Surrogate-model predictions

tetragonal TiAl3(112)/orthorhombic SrGd2O4(001) stack by estimated r2SCAN+rVV10 (remark: this method failed a lab check: work of separation) => work of separation W_sep 1.35 J/m2
Pnnm CrB4(101) on I-4 Cu2ZnSnS4(100) by estimated r2SCAN+rVV10 (remark: this method failed a lab check: work of separation) => work of separation W_sep 1.8 J/m2
trigonal Li2ZrF6(10-11)/orthorhombic MgTi2O5(001) stack by estimated r2SCAN+rVV10 => work of separation W_sep 0.75 J/m2
tetragonal Ti5Si4(001)/cubic V3Sb(110) stack by estimated r2SCAN+rVV10 => work of separation W_sep 4.93 J/m2
IrO2(101) (rutile type) with a Sr(001) overlayer by estimated r2SCAN+rVV10 (remark: this method has passed no lab check, and failed one on pairs that react) => work of separation W_sep 2.9 J/m2
K(110) on CeO2(110) (fluorite structure) by estimated r2SCAN+rVV10 (remark: this method failed a lab check: a work of adhesion's change between two substrates) => work of separation W_sep 0.95 J/m2
hexagonal MoC(10-10)/rhombohedral LaCuO2(01-12) stack by estimated r2SCAN+rVV10 (remark: this method failed a lab check: work of separation) => work of separation W_sep 1.35 J/m2
hexagonal AlB2(0001)/tetragonal Sn(101) stack by estimated r2SCAN+rVV10 => work of separation W_sep 1.15 J/m2
Pm-3m RuAl(110) on Pm-3m YMg(100) by estimated r2SCAN+rVV10 => work of separation W_sep 3.2 J/m2
β-Mo2N(001)/orthorhombic RuP2(010) stack by estimated r2SCAN+rVV10 (remark: this method failed a lab check: work of separation) => work of separation W_sep 2.81 J/m2
hexagonal Tm(0001)/orthorhombic BaGeO3(001) stack by estimated r2SCAN+rVV10 (remark: this method failed a lab check: work of separation) => work of separation W_sep 1.54 J/m2
Pm-3m TiTc(111) on F-43m ZnS(110) by estimated r2SCAN+rVV10 (remark: this method failed a lab check: work of separation) => work of separation W_sep 2.29 J/m2
CsCl-type LiTl(110)/hexagonal WN(10-10) stack by estimated r2SCAN+rVV10 => work of separation W_sep 1.32 J/m2
Cu3Au-type PaIr3(110)/orthorhombic Sb2Se3(100) stack by estimated r2SCAN+rVV10 (remark: this method failed a lab check: work of separation) => work of separation W_sep 2.38 J/m2
P42/mnm TiO2(110) on Immm Sr2PdO3(001) by estimated r2SCAN+rVV10 => work of separation W_sep 0.78 J/m2
β′-NbRu(110)/cubic YSb(100) stack by estimated r2SCAN+rVV10 => work of separation W_sep 2.43 J/m2
P63/mmc LiO(11-20) on Pnnm PtO2(010) by estimated r2SCAN+rVV10 => work of separation W_sep 1.91 J/m2
cubic BaF2(110)/tetragonal Ba2CaWO6(112) stack by estimated r2SCAN+rVV10 => work of separation W_sep 0.98 J/m2
orthorhombic HfSi2(010)/orthorhombic BaAu2P4(001) stack by estimated r2SCAN+rVV10 (remark: this method failed a lab check: work of separation) => work of separation W_sep 2.55 J/m2
P4/mmm MnIr(110) on P63/mmc Be(10-10) by estimated r2SCAN+rVV10 => work of separation W_sep 4.37 J/m2
cubic MgAg(111)/cubic TaC(100) stack by estimated r2SCAN+rVV10 => work of separation W_sep 1.66 J/m2
Cmcm CrB(021) on P3121 BeF2(10-10) by estimated r2SCAN+rVV10 (remark: this method failed a lab check: work of separation) => work of separation W_sep 0.79 J/m2
hcp Os(0001)/rhombohedral Sr2NI(10-14) stack by estimated r2SCAN+rVV10 (remark: this method failed a lab check: work of separation) => work of separation W_sep 0.95 J/m2
CaCu5-type ThIr5(11-21)/trigonal Li2ZrF6(10-11) stack by estimated r2SCAN+rVV10 (remark: this method failed a lab check: work of separation) => work of separation W_sep 0.74 J/m2
MAX-phase Ti2AlN(0001)/orthorhombic SrH2(001) stack by estimated r2SCAN+rVV10 (remark: this method failed a lab check: work of separation) => work of separation W_sep 1.73 J/m2
P-3m1 TiSe2(0001) on R-3m RbLaO2(0001) by estimated r2SCAN+rVV10 (remark: this method failed a lab check: work of separation) => work of separation W_sep 0.41 J/m2
tetragonal InGaSb2(001) [zincblende (100)]/tetragonal Cu2HgGeS4(110) stack by estimated r2SCAN+rVV10 => work of separation W_sep 0.8 J/m2
P63/mmc Ti(0001) on Cmcm CaAg(001) by estimated r2SCAN+rVV10 => work of separation W_sep 2.26 J/m2
cubic Cu3TaSe4(110)/monoclinic Pb2O3(100) stack by estimated r2SCAN+rVV10 => work of separation W_sep 0.85 J/m2
tetragonal Y2BiO2(001)/orthorhombic TiP2S6(100) stack by estimated r2SCAN+rVV10 (remark: this method failed a lab check: work of separation) => work of separation W_sep 2.27 J/m2
tetragonal ZnSnP2(100)/cubic GaAs(100) stack by estimated r2SCAN+rVV10 => work of separation W_sep 1.71 J/m2
P4/nmm InBi(001) on P63/mmc Pt2Si3(0001) by estimated r2SCAN+rVV10 => work of separation W_sep 1.48 J/m2